Values estimated by a neural network for possibly hypothetical materials (not simulated directly)

HgGa4As4S in Cm
functional: ML-HSE
predicted bandgap energy: 1.15 eV

CaZrO3 in P4mm
functional: ML-HSE
predicted bandgap energy: 4.89 eV

Li3Ag14HF18 in P31m
functional: ML-HSE
predicted bandgap energy: 1.63 eV

Al2CoPtN in P4/mmm
functional: ML-HSE
predicted bandgap energy: 0.00 eV

Li6TeO6 in R-3
functional: ML-HSE
predicted bandgap energy: 5.18 eV

BaAu3GaS4 in Pbca
functional: ML-G0W0 with spin-orbit coupling
predicted bandgap energy: 2.91 eV

Mg2Sc3AlSe8 in P63/m
functional: ML-HSE
predicted bandgap energy: 2.05 eV

Bi4HgS7 in P-3m1
functional: ML-HSEsol
predicted bandgap energy: 1.11 eV

Zr4GaO in I41/a
functional: ML-HSE
predicted bandgap energy: 0.00 eV

Cs2SiAs2Se7 in Pnma
functional: ML-DD-RSH-CAM with spin-orbit coupling
predicted bandgap energy: 2.91 eV

Ba2MgAs2 in Cmc21
functional: ML-evGW0
predicted bandgap energy: 1.88 eV

Zn2GeCN4 in I-4
functional: ML-HSE
predicted bandgap energy: 3.78 eV